These calculated values have been blurred a little, so none is exact.

Q: What is the approximate r²SCAN conduction band discontinuity ΔE$_{c}$ (positive if higher in In$_{0.5}$Al$_{0.5}$P) for the In$_{0.5}$Al$_{0.5}$P/In$_{0.5}$Ga$_{0.5}$P(001) interface? A: 0.5 eV.
For the AlN/GaN(0001) interface, the approximate r²SCAN conduction band discontinuity ΔE$_{c}$ (positive if higher in AlN) is 1.3 eV.
In this work, the conduction band discontinuity ΔE$_{c}$ (positive if higher in Ge) for the Ge/Si(111) interface at the approximate HSE06 level is 0.3 eV.
Going by approximate r²SCAN, the conduction band discontinuity ΔE$_{c}$ (positive if higher in Ge) for the Ge/Si(110) interface should be 0.04 eV.
Property: conduction band discontinuity ΔE$_{c}$ (positive if higher in In$_{0.5}$Ga$_{0.5}$P); system: the In$_{0.5}$Ga$_{0.5}$P/GaAs(001) interface; approximate r²SCAN value: about 0.21 eV.
Next is the Al$_{0.25}$Ga$_{0.75}$N/GaN(0001) interface, where approximate r²SCAN puts the conduction band discontinuity ΔE$_{c}$ (positive if higher in Al$_{0.25}$Ga$_{0.75}$N) at 0.30 eV.
The approximate r²SCAN data give the conduction band discontinuity ΔE$_{c}$ (positive if higher in In$_{0.5}$Al$_{0.5}$As) for the In$_{0.5}$Al$_{0.5}$As/In$_{0.5}$Ga$_{0.5}$As(001) interface as about 0.77 eV.
Density functional theory with approximate r²SCAN puts the conduction band discontinuity ΔE$_{c}$ (positive if higher in Ge) for the interface of Ge on Si(001) at 0.15 eV.
If you need the conduction band discontinuity ΔE$_{c}$ (positive if higher in GaAs) for the GaAs/Ge(001) interface, approximate HSE06 gives about -0.20 eV.
For a system consisting of the interface of Si on Si0.75Ge0.25(001) (remark: the alloy is an ordered stand-in), the approximate HSE06 conduction band discontinuity ΔE$_{c}$ (positive if higher in Si) is about -0.06 eV.
Estimated conduction band discontinuity ΔE$_{c}$ (positive if higher in In$_{0.5}$Ga$_{0.5}$As) for the interface of In0.5Ga0.5As on InP(001) (approximate r²SCAN): about -0.46 eV.
The approximate HSE06 value of the conduction band discontinuity ΔE$_{c}$ (positive if higher in Ge) for the Ge/Si(001) interface is about 0.20 eV.
According to approximate r²SCAN, the conduction band discontinuity ΔE$_{c}$ (positive if higher in AlAs) for the AlAs/GaAs(001) interface equals about 0.4 eV.
If you need the conduction band discontinuity ΔE$_{c}$ (positive if higher in Si$_{0.75}$Ge$_{0.25}$) for the Si$_{0.75}$Ge$_{0.25}$/Si(110) interface (remark: the alloy is an ordered stand-in), approximate HSE06 gives -0.02 eV.
For reference, the approximate HSE06 conduction band discontinuity ΔE$_{c}$ (positive if higher in In$_{0.5}$Al$_{0.5}$P) for the interface of In0.5Al0.5P on In0.5Ga0.5P(001) is 0.4 eV.
With exchange and correlation described by approximate HSE06, the conduction band discontinuity ΔE$_{c}$ (positive if higher in AlN) for the interface of AlN on GaN(0001) is 1.38 eV.
